Crystal	Functional	Remark	Mean coordination
melt-quenched amorphous cobalt-tungsten-boron (75 at.% Co, 8 at.% W and 17 at.% B)	ML-r2SCAN	a learned potential made the glass	12.2